Estimates from a network trained on simulations (not calculations):

[ML-DFT-r2SCAN] CsClF3 (I4/mcm), (101) face, from the bulk band edges: ionization energy = 7.0 eV
[ML-DFT-r2SCAN] BaCuSbO4F (P2_12_12_1), (100) face, from the bulk band edges: ionization energy = 5.8 eV
[ML-DFT-HSE06] RbCsTe (P-62m), (11-21) face, from the bulk band edges: ionization energy = 3.7 eV
[ML-r²SCAN+U] SnNiO3 (R-3), (10-14) face, from the bulk band edges: ionization energy = 7.5 eV
[ML-r²SCAN+rVV10] ordered Mg0.5Zn0.5Te (Pmn2_1), (110) face, from the bulk band edges: ionization energy = 5.7 eV
[ML-DFT-HSE06] Ce2O2S (P-3m1), (10-10) surface, from the bulk band edges: ionization energy = 4.6 eV
[ML-DFT-r2SCAN] hexagonal Al2SrO4 (P6_322), (10-11) face, from the bulk band edges: ionization energy = 6.5 eV
[ML-DFT-HSE06] Mg3SrBa2B6O15 (Ama2), (113) face, from the bulk band edges: ionization energy = 7.2 eV
[ML-r²SCAN+U] PbSnCSO8 (P-1), (001) face, from the bulk band edges: ionization energy = 7.7 eV
[ML-DFT-HSE06] WHo6O12 (R-3), (01-12) face, from the bulk band edges (remark: 4f levels left out): ionization energy = 6.1 eV
[ML-DFT-HSE06] SnLi2F6 (P4_2/mnm), (110) face, from the bulk band edges: ionization energy = 11.8 eV
[ML-DFT-HSE06] Ca2AgAs2O8 (Imm2), (110) face, from the bulk band edges: ionization energy = 7.2 eV
[ML-DFT-HSE06] PtAs2O6 (Pmna), (001) surface, from the bulk band edges: ionization energy = 7.9 eV
[ML-DFT-r2SCAN] PaVO5 (C2/c), (100) surface, from the bulk band edges: ionization energy = 8.0 eV
[ML-DFT-r2SCAN] RaPbSi2O6 (Cmcm), (010) surface, from the bulk band edges: ionization energy = 4.6 eV
[ML-r²SCAN+U] LiCaMoF6 (P42nm), (210) surface, from the bulk band edges: ionization energy = 6.1 eV
[ML-DFT-HSE06] AlSc2N3 (Pnma), (013) face, from the bulk band edges: ionization energy = 4.4 eV
[ML-DFT-r2SCAN] C17H13F3O2S (P-1), (10-2) face, from the bulk band edges: ionization energy = 5.7 eV
[ML-DFT-HSE06] AgYCr2O8·2H2O (P-1), (001) face, from the bulk band edges: ionization energy = 7.5 eV
[ML-r²SCAN+U] SnNiSeO6 (P-31c), (10-12) face, from the bulk band edges: ionization energy = 8.0 eV
[ML-DFT-HSE06] C9H14AgN5S3 (P6_3/m), (0001) face, from the bulk band edges: ionization energy = 5.9 eV
[ML-DFT-r2SCAN] NbV2O6 (C2/m), (021) surface, from the bulk band edges: ionization energy = 5.6 eV
[ML-DFT-r2SCAN] HgBi6O4(PO4)4 (P-1), (010) surface, from the bulk band edges: ionization energy = 6.9 eV
[ML-DFT-HSE06] Hf4CaO9 (C2/m), (101) face, from the bulk band edges: ionization energy = 7.5 eV
[ML-r²SCAN+rVV10] ScAuS2 (R3m), (01-18) face, from the bulk band edges: ionization energy = 5.5 eV
[ML-r²SCAN+U] Fe3Nd4O8 (I4/mmm), (103) face, from the bulk band edges (remark: 4f levels left out): ionization energy = 3.7 eV
[ML-r²SCAN+rVV10] ZrSeS2 (P2_1/m), (10-1) face, from the bulk band edges: ionization energy = 5.5 eV
[ML-DFT-r2SCAN] Ti2MgO5 (Cmcm), (110) face, from the bulk band edges: ionization energy = 7.1 eV
[ML-DFT-HSE06] Ca21Mg2CuO48 (P1), (100) surface, from the bulk band edges: ionization energy = 5.6 eV
[ML-DFT-HSE06] HgLiGe2O6 (C2/c), (010) face, from the bulk band edges: ionization energy = 8.0 eV
[ML-DFT-r2SCAN] SnMgAsP (I2_12_12_1), (012) face, from the bulk band edges: ionization energy = 5.4 eV
[ML-DFT-r2SCAN] Pb2OF2 (P4_2/nmc), (110) face, from the bulk band edges: ionization energy = 5.6 eV